Compound, Symmetry, Functional, Interband ε2 (1.5 eV)
SrCaMg₂Zn₄Pd₂, "Pmma, no. 51", ML-DFT-r2SCAN, 17.2
Sc₄Bi₂Al₅, "P2/m, no. 10", ML-DFT-r2SCAN, 25.9
Zn₆Ni₂Pd₂Au₄Se, "C2/m, no. 12", ML-DFT-r2SCAN, 24.0
Mg₂Ca₂Bi, "P-1, no. 2", ML-r²SCAN+rVV10, 19.5